Machine-learning estimates, not calculations

alpha-Al2O3, 1NN complex of interstitial Cu with a single Cu interstitial / ML-predicted HSE06 / binding energy of the pair in charge state -2 0.74 eV
BN, interstitial Au atoms [-1], zinc-blende / ML-predicted r2SCAN / diffusion barrier 1.43 eV
monoclinic ZrO2 (space group P21/c), Mo_Zr-Si_Zr pair / surrogate HSE06 / equilibrium binding energy at mid-gap 0.61 eV
3C-SiC, Te at a site normally held by Si adjacent to the Al-on-Si substitution / ML-estimated HSE06 / pair binding energy (Al_Si(-1) + Te_Si(+2) → Al_Si–Te_Si(+1)) 0.85 eV
ZnTe (space group F-43m), Mn migration by the vacancy mechanism, zinc-blende, on Zn's site, paired with a vacancy of Zn, charge -1 / ML-predicted HSE06 / activation energy for migration 1.43 eV
β-Ga2O3, Sc on Ga's site next to Zn on Ga's site / ML-predicted HSE06 (remark: shallow levels aren't counted) / thermodynamic charge transition level (0/-1) from the valence band 0.98 eV
α-quartz SiO2, nearest-neighbor pair of sodium substituting for silicon and hafnium in place of one silicon atom / surrogate HSE06 / binding energy (positive if they attract) (between neutral defects) 1.21 eV
diamond cubic Si (space group Fd-3m), Pd at a site normally held by Si adjacent to the C-on-Si substitution / ML-predicted HSE06 (remark: shallow levels aren't counted) / ε(0/-1) above the valence band maximum 0.95 eV
zinc-blende ZnS, As interstitial with charge 0 / ML-HSE06 / migration barrier 0.72 eV
InGaZnO4 (space group P2/m), first-neighbour pair formed by Li at a site normally held by In and Sn occupying one In site, an ordered alloy / ML-predicted HSE06 (remark: shallow levels aren't counted) / thermodynamic charge transition level (+2/+1) from the valence band 0.01 eV
ZrSiO4, Fe in interstitial configuration [+1], zircon-type / ML-r2SCAN / long-range migration barrier 0.44 eV
HfO2, C substituting Hf and migrating via a Hf vacancy, q = -4, monoclinic / ML-predicted HSE06 / diffusion barrier 3.86 eV
zinc-blende CdTe, As_Cd-Ti_Cd pair / estimated HSE06 / binding energy (positive if they attract) (Fermi level at mid-gap) 0.11 eV
bixbyite In2O3, Ga_O-N_O complex / ML-HSE06 / defect-pair binding energy for Ga_O(+3) + N_O(-1) → Ga_O–N_O(+2) 2.68 eV
wurtzite AlN, As_N-Zr_Al complex / ML-predicted HSE06 / binding energy for As_N(0) + Zr_Al(-1) → As_N–Zr_Al(-1) 0.69 eV
CuAu-I ordered InGaAs2 (space group P-4m2), Mo substituting for Ga as a nearest neighbour of the Ni interstitial, an ordered alloy / estimated HSE06 / equilibrium binding energy at the valence band's top -0.1 eV
cassiterite (SnO2), Ga_Sn-Mg_Sn pair / ML-HSE06 / binding energy (positive if they attract) (between neutral defects) 1.05 eV
GeO2 (space group P3121), migration of interstitial Pt, α-quartz, charge +1 / ML-predicted HSE06 / migration barrier 0.72 eV
rutile TiO2, Ag on Ti's site next to interstitial Cl / ML-HSE06 / binding energy for all-neutral constituents 2.1 eV
SrTiO3, interstitial Ge, q = +2, tetragonal / ML-r2SCAN / kinetic barrier to long-range diffusion 0.98 eV
Hf0.5Zr0.5O2 in hafnia's polar orthorhombic form, with Hf and Zr in alternate (001) planes, complex of La substituting for Hf and an empty Hf lattice site at nearest-neighbour separation / surrogate HSE06 / defect-pair binding energy for La_Hf(-1) + v_Hf(-1) → La_Hf–v_Hf(-2) 0.53 eV
fluorite CaF2, Ga atom at an interstitial site, q = +1 / ML-predicted HSE06 / migration energy 1.15 eV
HfSiO4 (space group I41/amd), copper atom occupying a silicon site paired with tantalum at a silicon site / ML-estimated HSE06 / pair binding energy at total charge -1 0.85 eV
zinc-blende GaAs, nearest-neighbor pair of In replacing a Ga atom and I at an As site / ML-predicted HSE06 (remark: shallow levels aren't counted) / transition level below conduction band (+2/0) 0.14 eV